Machine-learning estimates, not calculations

Task: estimate the ML-estimated HSE06 result for Ti on Hf's site next to interstitial Fe in HfZrO4 [Pc] (an ordered alloy) (remark: shallow levels aren't counted).
Answer: depth of the +4/+3 level below the CBM 4.43 eV

Task: estimate the surrogate HSE06 result for tellurium in place of one oxygen atom beside substitutional lithium on the magnesium sublattice in rock-salt MgO (remark: shallow levels aren't counted).
Answer: E_C − ε(+3/+2) 5.56 eV

Task: estimate the ML-estimated HSE06 result for a nearest-neighbor pair of a Zn atom occupying an O site and La in place of one Zn atom in wurtzite ZnO (remark: shallow levels aren't counted).
Answer: depth of the +5/+3 level below the CBM 1.94 eV

Task: estimate the ML-HSE06 result for the Sn_Zr substitutional defect in the first coordination shell of the Li_Zr substitutional defect in baddeleyite (ZrO2) (remark: shallow levels aren't counted).
Answer: depth of the +1/0 level below the CBM 4.46 eV

Task: estimate the surrogate HSE06 result for a vacancy of O next to interstitial Na in alpha-quartz SiO2 (remark: shallow levels aren't counted).
Answer: CBM-referenced depth of ε(+3/+1) 6.13 eV

Task: estimate the ML-predicted HSE06 result for Mn at an interstitial site directly beside an extra Fe atom between lattice sites in beta-Si3N4 (remark: shallow levels aren't counted).
Answer: ε(0/-1) measured down from the conduction band edge 0.96 eV

Task: estimate the surrogate HSE06 result for Cu at a B site paired with a P atom occupying a B site in cubic BN (remark: shallow levels aren't counted).
Answer: +1/0 transition level relative to the CBM (downward) 3.94 eV

Task: estimate the ML-HSE06 result for S on O's site next to interstitial O in beta-Ga2O3 [C2/m] (remark: shallow levels aren't counted).
Answer: ε(+4/+2) measured down from the conduction band edge 2.94 eV

Q: What does ML-predicted HSE06 give for a nearest-neighbor pair of F replacing a C atom and F in place of one C atom in 4H-SiC (remark: shallow levels aren't counted)?
A: The distance of the +4/+2 level below the conduction band is 2.44 eV.

Q: What does estimated HSE06 give for the Cd_Al-Zn_Al pair in α-Al2O3 (remark: shallow levels aren't counted)?
A: The energy of the -1/-2 transition below the conduction band bottom is 6.36 eV.

Q: What does surrogate HSE06 give for Na at a Hf site paired with a Mn_i interstitial in monoclinic HfO2 [P21/c] (remark: shallow levels aren't counted)?
A: The energy of the -3/-4 transition below the conduction band bottom is 0.36 eV.

Task: estimate the surrogate HSE06 result for the Li_Ge-V_Ge pair in rutile GeO2 (remark: shallow levels aren't counted).
Answer: charge transition level (-1/-2) below the conduction band minimum 1.87 eV